Approximate values from a learned model for real and hypothetical materials

Task: estimate the ML-r²SCAN result for La$_{4}$Mn$_{3}$Ga$_{16}$ (space group P4/mmm, No. 123).
Answer: bare plasma frequency ω$_{pl}$ 2.56 eV

Task: estimate the ML-r²SCAN result for the (0001) surface of MoRh4Ge2 (space group R-3m).
Answer: ΔE$_{ads}$(OH) at the r²SCAN level 0.34 eV

Q: What does ML-r²SCAN give for Ba3La4Te3Ir2 (space group P6/mmm)?
A: The bare plasma frequency ω$_{pl}$ is 1.93 eV.

Q: What does ML-r²SCAN give for amorphous Ba60Si40 oxide (remark: a learned potential made the glass)?
A: The static dielectric constant ε$_{0}$ is 12.3.

Q: What does ML-r²SCAN give for GaAl$_{5}$O$_{9}$ (space group C2/m, No. 12)?
A: The E$_{form}$ is -3.10 eV per atom.

Task: estimate the ML-DD-RSH-CAM with spin-orbit coupling result for CdAg$_{2}$GeTe$_{6}$Se$_{4}$ (space group P$\bar{1}$, No. 2).
Answer: predicted bandgap 0.92 eV

Q: What does ML-r2SCAN+rVV10 give for a bilayer of CuAlP$_{2}$Se$_{6}$ (remark: this method failed a lab check)?
A: The work of adhesion is 0.270 J/m^2.

Q: What does ML-HSE give for amorphous As53Y47 oxynitride with 17% N (remark: a learned potential made the glass)?
A: The predicted bandgap with tail states is 3.98 eV.

Task: estimate the ML-r2SCANh result for Sr$_{2}$RhRuO$_{6}$ (space group R$\bar{3}$, No. 148).
Answer: ε(0) 31.7

Q: What does ML-r²SCAN give for K2(BCl4)Cl2 (space group Cm)?
A: The hole effective mass m$_{p}$* is 6.0 m_0.

Task: estimate the ML-r²SCAN result for the (105) surface of La5Bi4Te (space group Immm).
Answer: E$_{vac}$ − E$_{F}$ 3.32 eV

Task: estimate the ML-r²SCAN result for the (210) NiBe$_{2}$ surface (space group Fd$\bar{3}$m, No. 227).
Answer: E$_{vac}$ − E$_{F}$ 4.63 eV